Machine-learning estimates, not calculations

formula, system, method, migration barrier [eV]
polar orthorhombic HfO2, Co in interstitial configuration carrying total charge -1, estimated HSE06, 1.08